# Approximate values from a learned model for materials that may not exist

Formula  Space group  Case  Method  Result
ZrCuZn2(001) slab  Cmcm, orthorhombic  -  ML-RPBE  adsorption energy of OH by RPBE -1.35 eV
ScHfAu2  P4/mmm  (113) surface  ML-RPBE  adsorption energy of CO by RPBE -1.86 eV